Formula	Space group	Case	Theory	Remark	Ionization energy [eV]
orthorhombic Sr$_{3}$V$_{2}$H$_{2}$O$_{5}$	Immm	(1 1 0) surface, from the bulk band edges	ML-DFT-r2SCAN	-	3.62
rhombohedral KTe$_{3}$Se$_{6}$F	R$\bar{3}$	(0001) surface, from the bulk band edges	ML-DFT-HSE06	-	5.16
monoclinic Sc$_{4}$SiMo$_{2}$H$_{10}$C$_{4}$N$_{12}$	P2$_{1}$	(1 0 2) surface, from the bulk band edges	ML-DFT-HSE06	-	4.89
hexagonal strontium tantalum oxide Sr$_{3}$TaO$_{5}$	P6$_{3}$/m	(21$\bar{3}$0) surface, from the bulk band edges	ML-r²SCAN+U	-	2.26
tetragonal barium lanthanum manganese sulfide BaLa$_{2}$MnS$_{5}$	I4/mcm	(1 0 1) surface, from the bulk band edges	ML-DFT-r2SCAN	-	4.96
Sr2WGe2O7	P-421m	(001) surface, from the bulk band edges	ML-r²SCAN+U	-	2.91
monoclinic CuI(LuO$_{4}$)$_{2}$	P2$_{1}$/m	(1 0 0) surface, from the bulk band edges	ML-DFT-HSE06	-	7.61
orthorhombic barium copper tantalum telluride BaCuTaTe$_{4}$	I222	(0 0 1) surface, from the bulk band edges	ML-DFT-HSE06	-	4.84
cubic aluminum bismuth phosphide Al$_{8}$BiP$_{7}$	F$\bar{4}$3m	(3 3 1) surface, from the bulk band edges	ML-DFT-HSE06	-	5.60
orthorhombic samarium rhodium sulfide SmRhS$_{3}$	Pnma	(0 0 1) surface, from the bulk band edges	ML-DFT-HSE06	4f levels left out	5.96
orthorhombic AsSeS	Pnma	(1 0 0) surface, from the bulk band edges	ML-DFT-HSE06	-	5.37
Li5UFe3F18	P-3	(10-11) face, from the bulk band edges	ML-r²SCAN+U	-	6.97